Rough figures, taken from calculations and perturbed at random

4H-silicon carbide, Sc_{Si} by approximate HSE06 (remark: at or just beyond a band edge in HSE06) -> donor level (0/1+) below Ec 3.09 eV
monoclinic ZrO2 in P21/c, N on O's site next to Ta on Zr's site by approximate HSE06 (remark: N_O–Ta_Zr(+6) may not be converged) -> transition level (5+/6+) below Ec 5.21 eV
cubic diamond (carbon), S_{C}-O_{C} associate by approximate HSE06 -> double donor level (1+/2+) below Ec 4.14 eV
monoclinic HfO2 in P21/c, Si on Hf's site next to interstitial O by approximate HSE06 -> donor level (0/1+) below Ec 4.01 eV